Surrogate-model predictions

compound; functional; remark; work of separation [J m⁻²]
Re(0001) (P63/mmc) deposited on NdZn(111) (Pm-3m); ML-estimated r2SCAN+rVV10; -; 3.4
Sr(111) deposited on Ta-terminated TaN(0001) (tungsten carbide structure); ML-estimated r2SCAN+rVV10; this method has passed no lab check, and failed one on pairs that react; 2.3
YB6(111) (Pm-3m) deposited on La2GeI2(0001) (R-3m); ML-estimated r2SCAN+rVV10; this method failed a lab check: work of separation; 0.3
AgAuF4(100) (I4/mcm) deposited on SrTiO3(100) (Pm-3m); ML-estimated r2SCAN+rVV10; -; 1
Pm-3m Ti3AlC(100) on P4/mmm NbIr(101); ML-estimated r2SCAN+rVV10; -; 4
Ti8C5(01-12) (R-3m) deposited on LiGa(110) (Fd-3m); ML-estimated r2SCAN+rVV10; -; 1.8
Pm-3m YbIn(110) on R-3c Ga2O3(01-12); ML-estimated r2SCAN+rVV10; this method failed a lab check: work of separation; 1.9
P4mm BaTiO3(110) on I-42d CdSiAs2(101); ML-estimated r2SCAN+rVV10; -; 0.6
Rh(110) (Fm-3m) deposited on Nb3Ge(110) (Pm-3n); ML-estimated r2SCAN+rVV10; -; 5.8
CuAu3(100) (Pm-3m) deposited on Zr5Te4(110) (I4/m); ML-estimated r2SCAN+rVV10; -; 1.6
F-43m BeS(100) on P41212 TeO2(100); ML-estimated r2SCAN+rVV10; -; 1.2
Ga(001) (Cmce) deposited on NbGa3(001) (I4/mmm); ML-estimated r2SCAN+rVV10; -; 2.3
PbZrO3(001) (Pbam) deposited on Sr3Sn2O7(100) (Cmcm); ML-estimated r2SCAN+rVV10; -; 2.8
CaCO3(10-14) (R-3c) deposited on ZnS(110) (F-43m); ML-estimated r2SCAN+rVV10; -; 0.4
R32 Ni3S2(10-11) on Fm-3m CoSi2(110); ML-estimated r2SCAN+rVV10; -; 2
Fm-3m Co2MnSn(100) on P42/mnm CoGa3(001); ML-estimated r2SCAN+rVV10; -; 4